Machine-learning estimates, not calculations

HfO2 in P21/c, In migration by the interstitial mechanism, monoclinic, charge +1
functional: surrogate r2SCAN
migration barrier: 2.2 eV